Surrogate-model predictions

Q: What does surrogate r²SCAN+rVV10 give for ε-GaSe(0001)/cubic lead selenide (111)?
A: The ideal work of separation is 0.2 J/m^2.

Q: What does surrogate r²SCAN+rVV10 give for R-3m B6P(10-11) on Fm-3m RbF(100)?
A: The ideal work of separation is 0.3 J/m^2.

Q: What does surrogate r²SCAN+rVV10 give for Fm-3m PtIn2(111) on R-3m SmSI(0001) (remark: this method failed a lab check: work of separation)?
A: The ideal work of separation is 0.38 J/m^2.

Task: estimate the surrogate r²SCAN+rVV10 result for fcc palladium(111)/C40 niobium digermanide (0001).
Answer: ideal work of separation 4.08 J/m^2

Q: What does surrogate r²SCAN+rVV10 give for cubic tantalum nitride (100)/ferroelectric orthorhombic hafnium oxide (100) (remark: this method failed a lab check: work of separation)?
A: The ideal work of separation is 2.33 J/m^2.

Task: estimate the surrogate r²SCAN+rVV10 result for orthorhombic Zr₂Se(010)/hexagonal technetium(0001).
Answer: ideal work of separation 3.61 J/m^2

Task: estimate the surrogate r²SCAN+rVV10 result for Fm-3m HoTe(100) on P63/mmc Hf(0001).
Answer: ideal work of separation 2 J/m^2

Task: estimate the surrogate r²SCAN+rVV10 result for P6/mmm NbB2(11-20) on P6/mmm VB2(10-11).
Answer: ideal work of separation 3.56 J/m^2

Q: What does surrogate r²SCAN+rVV10 give for P-3m1 La2O2S(01-11) on P4/nmm LaSF(101)?
A: The ideal work of separation is 1.17 J/m^2.

Q: What does surrogate r²SCAN+rVV10 give for AgMg(110) deposited on CuAl2-structured ditantalum silicide (101) (remark: this method has passed no lab check, and failed one on pairs that react)?
A: The ideal work of separation is 2.35 J/m^2.

Q: What does surrogate r²SCAN+rVV10 give for CrB-type nickel monoboride (010)/hexagonal AuSn(101̄0)?
A: The ideal work of separation is 1.61 J/m^2.

Q: What does surrogate r²SCAN+rVV10 give for orthorhombic BaCu₂Se₂(100)/cubic beryllium sulfide (110)?
A: The ideal work of separation is 0.54 J/m^2.